C6H6INO2 (space group P21/m, #11) / ML-r2SCAN+rVV10 (remark: without LO-TO splitting) / top optical phonon 3312 cm⁻¹
Fe4C6O13 (space group I-43m, #217) / ML-r2SCAN+U (remark: without LO-TO splitting) / top optical phonon 1670 cm⁻¹
SnScPo9Sb6S (space group I4/mmm, #139) / ML-r2SCAN+rVV10 (remark: without LO-TO splitting) / top optical phonon 217 cm⁻¹
HfLa12GeO24 (space group R-3, #148) / ML-r2SCAN+rVV10 (remark: without LO-TO splitting) / top optical phonon 652 cm⁻¹
TiAl6NiO12 (space group R-3, #148) / ML-r2SCANh (remark: without LO-TO splitting) / top optical phonon 807 cm⁻¹
SnGa4O7 (space group P-3m1, #164) / ML-r2SCAN (remark: without LO-TO splitting) / top optical phonon 817 cm⁻¹
Cs4U4Ag2Se8S13 (space group C2/m) / ML-r2SCAN (remark: without LO-TO splitting) / top optical phonon 449 cm⁻¹
Ga2In2BeMgS8 (space group Cm, #8) / ML-r2SCAN+rVV10 (remark: without LO-TO splitting) / top optical phonon 544 cm⁻¹